Predictions of a model fitted to DFT for known or invented materials (not calculations)

crystal & space group & method & shear modulus [GPa] \\
\hline
Ni8Ga4N & P4/mmm & ML-r2SCAN & 64 \\
Zr$_{7}$Sc$_{2}$Mo$_{4}$C$_{10}$ & R-3m, No. 166 & ML-PBEsol & 132 \\